Surrogate-model predictions

fcc Au (100)/orthorhombic BiInO₃ (100) stack | ML-estimated r2SCAN+rVV10 (remark: this method failed a lab check: work of separation) | work of separation 0.95 J/m²
cubic MgTe₂ (110)/tetragonal SnO₂ (110) stack | ML-estimated r2SCAN+rVV10 | work of separation 1.55 J/m²
tetragonal Hf₅Te₄ (110)/rhombohedral InSe (0001) stack | ML-estimated r2SCAN+rVV10 (remark: this method failed a lab check: work of separation) | work of separation 0.51 J/m²
Ca (001)/Ti-terminated Ti₃AlC₂ (0001) (312 MAX structure) | ML-estimated r2SCAN+rVV10 (remark: this method has passed no lab check, and failed one on pairs that react) | work of separation 1.98 J/m²
Pm-3m VTc(111) on P6/mmm TaB2(0001) | ML-estimated r2SCAN+rVV10 | work of separation 4.97 J/m²
C2/m Ni3Sn4(001) on P4mm BaTiO3(100) | ML-estimated r2SCAN+rVV10 (remark: this method failed a lab check: work of separation) | work of separation 1.37 J/m²
cubic LaPd₃ (100)/tetragonal Ni₃P (110) stack | ML-estimated r2SCAN+rVV10 | work of separation 3.1 J/m²
half-Heusler LiZnP (110)/orthorhombic LaGaO₃ (100) stack | ML-estimated r2SCAN+rVV10 | work of separation 1.55 J/m²
tetragonal CoPt (100)/hexagonal TaSi₂ (101̄1) stack | ML-estimated r2SCAN+rVV10 | work of separation 4.62 J/m²
P63/mmc Lu(0001) on I4/m Zr5Te4(100) | ML-estimated r2SCAN+rVV10 | work of separation 1.44 J/m²
β-Ta₂N (112̄1̄)/CsCl-type PrCd (111) stack | ML-estimated r2SCAN+rVV10 | work of separation 2.71 J/m²
fcc Al (100)/trigonal SrGeTeO₆ (112̄2) stack | ML-estimated r2SCAN+rVV10 (remark: this method failed a lab check: work of separation) | work of separation 1.91 J/m²
hexagonal TiSe (101̄0)/hexagonal Pd₂Ge (101̄0) stack | ML-estimated r2SCAN+rVV10 | work of separation 2.02 J/m²
L12 CuAu₃ (111)/oP₁₀-CrB₄ (001) stack | ML-estimated r2SCAN+rVV10 | work of separation 2.79 J/m²
Pm-3m Ti3AlC(110) on C2/c Ta6S(001) | ML-estimated r2SCAN+rVV10 | work of separation 4.88 J/m²
cubic Rb₂SnCl₆ (100)/tetragonal Ba₄As₂O (001) stack | ML-estimated r2SCAN+rVV10 | work of separation 0.29 J/m²